Rough figures, taken from calculations and perturbed at random.

Method: approximate HSE; property: metastable (1-/0) level relative to the valence band maximum; structure: the Al_Zn–V_Se complex in cubic zinc selenide (remark: the host may rearrange around Al_Zn–v_Se(0); the host may rearrange around Al_Zn–v_Se(-1)); value: 1.68 eV.
In the approximate HSE description of the Ti_Si–O_i complex in 4H-silicon carbide, the metastable (2-/1-) level relative to the valence band maximum is 1.82 eV.
Approximate r²SCAN puts the metastable (1+/2+) level relative to the valence band maximum for the Ge_Al–Zr_Al complex in 2H-aluminum nitride at 3.52 eV.
For reference, the approximate r²SCAN metastable (2-/1-) level relative to the valence band maximum for Ge on La's site next to interstitial O in hexagonal La2O3 (P-3m1) is 3.45 eV.
For the C_O–F_O complex in hafnium oxide (Pca2_1), the metastable (1-/0) level relative to the valence band maximum at the approximate PBE0 level of theory is about 3.40 eV.
In this work, the metastable (1-/0) level relative to the valence band maximum for a vacancy of Ga next to a vacancy of Sb in zinc-blende GaSb (F-43m) at the approximate HSE level is 0.80 eV.
